Machine-learning estimates, not calculations

tetragonal ScPO4(110) grown on cubic Li2O(111) by ML-r²SCAN+rVV10 => work of separation 0.54 J m⁻²
orthorhombic Cr3C(001) grown on tetragonal CuGaSe2(101) by ML-r²SCAN+rVV10 (remark: this method failed a lab check: work of separation) => work of separation 2.8 J m⁻²
tetragonal HfSiS(001) grown on hexagonal NiSb(0001) by ML-r²SCAN+rVV10 => work of separation 1.82 J m⁻²
cubic TbMg(110) grown on cubic SiGe(110) by ML-r²SCAN+rVV10 (remark: this method failed a lab check: work of separation) => work of separation 2.59 J m⁻²
F-43m GaSb(110) on P-43m Cu3VS4(110) by ML-r²SCAN+rVV10 => work of separation 0.73 J m⁻²
cubic NdCd(111) grown on cubic NaCl(100) by ML-r²SCAN+rVV10 (remark: this method failed a lab check: work of separation) => work of separation 0.43 J m⁻²
cubic Mo3Si(110) grown on tetragonal RuIn3(101) by ML-r²SCAN+rVV10 (remark: this method failed a lab check: work of separation) => work of separation 3.76 J m⁻²
tetragonal Co2B(110) grown on cubic LaSn3(100) by ML-r²SCAN+rVV10 => work of separation 3.74 J m⁻²
orthorhombic Ru5Si3(100) grown on monoclinic As2Te3(100) by ML-r²SCAN+rVV10 (remark: this method failed a lab check: work of separation) => work of separation 2.82 J m⁻²
hexagonal Ti(10-10) grown on tetragonal Pt3Ge(211) by ML-r²SCAN+rVV10 => work of separation 5.74 J m⁻²
cubic TiW(111) [bcc (111)] grown on cubic BeTe(111)B by ML-r²SCAN+rVV10 (remark: this method failed a lab check: work of separation) => work of separation 2.38 J m⁻²
cubic NbIr3(111) grown on cubic TbHg(111) by ML-r²SCAN+rVV10 => work of separation 3.78 J m⁻²
cubic InTe(111) grown on trigonal Ag2BaS2(0001) by ML-r²SCAN+rVV10 (remark: this method failed a lab check: work of separation) => work of separation 0.78 J m⁻²
Pm-3m RbHgF3(110) on Pnma SrHfO3(001) by ML-r²SCAN+rVV10 => work of separation 1.86 J m⁻²
cubic SrTiO3(110) grown on orthorhombic SrIn2O4(001) by ML-r²SCAN+rVV10 => work of separation 1.58 J m⁻²
hexagonal WC(10-11) grown on cubic PtAl(110) by ML-r²SCAN+rVV10 => work of separation 4.13 J m⁻²